Approximate values from a learned model for materials that may not exist (not calculations):

Task: estimate the ML-r2SCAN meta-GGA result for Sr4PtAg (space group C2/c).
Answer: bulk modulus 23.2 GPa

Q: What does ML-r2SCAN meta-GGA give for Zr5MnBeV4Cu4 (space group P-1)?
A: The G-modulus is 50 GPa.

Task: estimate the ML-r2SCAN meta-GGA result for CsLi$_{5}$Al$_{2}$As$_{4}$ (space group No. 12).
Answer: effective hole mass 0.76 m_0

Q: What does ML-r2SCAN+rVV10 give for a (1 3 1)-oriented Nb$_{5}$MoTe$_{4}$ surface (space group No. 65)?
A: The surface energy γ is 0.73 J m-2.